Estimated by a model fitted to DFT

Q: What does ML-r2SCAN give for Hf interstitial in the +2 charge state in 4H-SiC?
A: The migration barrier is 2.38 eV.

Q: What does surrogate HSE06 give for diffusing Pt interstitials with charge 0 in rhombohedral LaAlO3?
A: The energy barrier for diffusion (excluding formation) is 1.48 eV.

Q: What does surrogate HSE06 give for mobile interstitial Si carrying total charge +2 in ZnS (zinc-blende)?
A: The migration barrier is 1.16 eV.

Q: What does estimated HSE06 give for the -1 state of interstitial N atoms in rhombohedral YOF?
A: The migration energy is 1.53 eV.

Q: What does ML-r2SCAN give for Sb migration by the interstitial mechanism in ZnTe (space group F-43m) (zinc-blende, charge +1)?
A: The migration barrier is 0.7 eV.

Task: estimate the ML-estimated r2SCAN result for Sr(i)^+2 in AlN (wurtzite).
Answer: migration barrier 1.16 eV

Task: estimate the ML-HSE06 result for migration of interstitial Sn in Y3Al5O12 (space group Ia-3d) (garnet, charge +4).
Answer: hopping barrier for long-range diffusion 1.5 eV

Task: estimate the estimated DFT-r2SCAN result for interstitial vanadium diffusion in zirconium oxide (space group P21/c) (monoclinic, +5 charge state).
Answer: migration barrier 2 eV

Task: estimate the surrogate r2SCAN result for N atom at an interstitial site in charge state +1 in SnO (space group P4/nmm) (tetragonal).
Answer: migration barrier 1.25 eV

Q: What does ML-predicted r2SCAN give for the -1 state of mobile interstitial C in Si (diamond-cubic)?
A: The migration barrier is 0.47 eV.

Q: What does ML-r2SCAN give for As on interstitial sites in the +1 charge state in In2O3 (space group Ia-3) (bixbyite)?
A: The migration barrier is 1.15 eV.

Task: estimate the estimated r2SCAN result for C migration by the interstitial mechanism in SnO2 (space group P42/mnm) (rutile, charge +2).
Answer: hopping barrier for long-range diffusion 1.25 eV

Q: What does estimated HSE06 give for interstitial W in charge state +6 in Al2O3 (θ-phase)?
A: The migration barrier is 2.79 eV.

Q: What does surrogate HSE06 give for N on interstitial sites in charge state -1 in HfO2 (monoclinic)?
A: The energy barrier for diffusion (excluding formation) is 2.04 eV.

Q: What does estimated r2SCAN give for zinc migration by the interstitial mechanism in SrTiO3 (space group I4/mcm) (tetragonal, charge 0)?
A: The hopping barrier for long-range diffusion is 1.13 eV.

Q: What does ML-predicted r2SCAN give for vacancy-mediated Cu_Si (V_Si partner) in NiSi (space group Pnma) (orthorhombic)?
A: The energy barrier for diffusion (excluding formation) is 1.66 eV.